crystal  symmetry  theory  energy of formation [eV/atom]
BaSrNBr  R3̄m  ML-r2SCAN+rVV10  -1.55